Machine-learning estimates, not calculations

P63/mmc Ti3SiC2(0001) on I4/mcm CoSn2(100) / ML-r2SCAN+rVV10 / interfacial work of separation 3.1 J m⁻²
film of Pm3̄m ScAl₃(110) on Pa3̄ CuS₂(110) / ML-r2SCAN+rVV10 / interfacial work of separation 3.6 J m⁻²
film of Fm3̄m PtSn₂(110) on Pa3̄ PdSb₂(110) / ML-r2SCAN+rVV10 / interfacial work of separation 1.6 J m⁻²
film of Fd3̄m HfMo₂(111) on Cmc2₁ Al₄CO₄(110) / ML-r2SCAN+rVV10 (remark: this method failed a lab check: work of separation) / interfacial work of separation 2.3 J m⁻²
film of P4₁32 Mo₃Al₂C(100) on Cmcm TaB(010) / ML-r2SCAN+rVV10 / interfacial work of separation 5.5 J m⁻²
F-43m CdSe(110) on Pnma LaInO3(001) / ML-r2SCAN+rVV10 / interfacial work of separation 1.2 J m⁻²
Im-3m W(111) on Fdd2 Sr3P4(010) / ML-r2SCAN+rVV10 (remark: this method failed a lab check: work of separation) / interfacial work of separation 2.2 J m⁻²
film of Pm3̄m NbIr₃(110) on F4̄3m GaAs(100) / ML-r2SCAN+rVV10 (remark: this method failed a lab check: work of separation) / interfacial work of separation 3.3 J m⁻²
film of I4₁/a CaZnF₄(112) on R3̄m RbLaS₂(0001) / ML-r2SCAN+rVV10 / interfacial work of separation 0.3 J m⁻²
lithium niobate-type LiTaO₃(101̄0) with an Al(001) overlayer / ML-r2SCAN+rVV10 (remark: this method failed a lab check: a work of adhesion's change between two substrates) / interfacial work of separation 1.1 J m⁻²
Fm-3m Ag(111) on P-43m Cu3NbS4(100) / ML-r2SCAN+rVV10 (remark: this method failed a lab check: work of separation) / interfacial work of separation 0.9 J m⁻²
Imma BaAg2(121) on P63/mmc V2AlC(0001) / ML-r2SCAN+rVV10 / interfacial work of separation 2.2 J m⁻²